This document contains no calculations or measurements, only machine-learned estimates of what each named method would give. Some random noise has been added.

Question: For a pair made of a sodium substitutional on titanium and iron at an interstitial site (Na_Ti–Fe_i) in anatase titania, what is the pair binding energy (energy released on pairing) for neutral pair from neutral constituents in surrogate HSE06 hybrid DFT? Answer: about 4.68 eV.
What does surrogate r²SCAN+rVV10 give for the film-substrate work of separation (including relaxation, with the impurity remaining on the surface where it is more stable) of Li3PO4(010) covered first with 1.0e15 H atoms per square centimetre and then with Pd(001) (remark: this method failed a lab check: a work of adhesion's change between two substrates)? 0.5 J m-2.
The binding energy (energy released when two neutral defects form a neutral pair) for the F-on-Mo substitution in the first coordination shell of Mn occupying one Te site in 1L MoTe2, according to surrogate HSE06 hybrid DFT, is 3.3 eV.
Turning to Sb(0001) on B-ended ZrB2(0001) with 13.5 atoms of Cr per square nanometre between them (remark: not checked against measurements), the surrogate r2SCAN meta-GGA film-substrate work of separation (including relaxation, with the impurity remaining on the surface where it is more stable) amounts to about 2.08 J m-2.
